Properties predicted by machine learning for known or invented materials.

ML-r2SCAN+rVV10 with HSE06 band edges run on BaAg₅(112̄1)/ZnGa₂O₄(100) interface (remark: this method failed a lab check) finished: φBn = 0.65 eV
an ML model of a dielectric-dependent hybrid + spin-orbit coupling run on PbZrₓTi₁₋ₓO₃ (x = 0.25)–CaHfO₃ heterointerface grown on SrTiO₃(001) (remark: this method failed a lab check) finished: valence band lineup (PbZr₀.₂₅Ti₀.₇₅O₃ measured from CaHfO₃) = 1.40 eV
ML-r2SCAN with HSE06 band edges run on Sc₆WO₁₂ in R3̄, Pd_Sc defect (remark: further charges may be stable) finished: donor level (+/0) above Ev = 2.01 eV
ML-r2SCAN run on K₃TlAg₄F₁₆ in P422 finished: formation energy per atom = -1.90 eV per atom
ML-r2SCAN run on amorphous SiO₂/HfO₂ interface modified by an oxide layer of 50 at.% Al and 50 at.% Gd on a cation basis (remark: a learned potential made the glass; this method failed a lab check; the HfO2 is largely crystalline) finished: threshold voltage shift = -0.207 V
ML-r2SCAN+rVV10 with HSE06 band edges run on Fm-3m TaC(100) on C2/c Ta2O5(100) (remark: this method failed a lab check) finished: φBn = 0.44 eV
ML-r2SCAN run on Mg₂IrAg in Cmmm finished: estimated energy gap = 0.00 eV
ML-HSE06 run on Au₂PdGe in Cmcm finished: estimated energy gap = 0.00 eV
ML-r2SCAN run on Pt host with Bi solute at T = 800 K finished: free energy of solute segregation to grain boundaries = -0.67 eV
ML-r2SCAN+rVV10 with HSE06 band edges run on ScAsS3 in Pnma, Ni on Sc's site (remark: further charges may be stable) finished: acceptor level (0/-) above Ev = 0.95 eV
ML-r2SCAN run on HfRu2Si2 in I4/mmm finished: electrical resistivity at 300 K = 16.0 μΩ cm
ML-r2SCAN run on Al host with Ta solute at T = 400 K finished: free energy of solute segregation to grain boundaries = -0.33 eV